Learned estimates of DFT results for real and hypothetical materials (not simulated directly):

crystal, symmetry, theory, shear modulus G [GPa]
LaP3O9·3H2O, No. 174, ML-DFT (r2SCAN), 21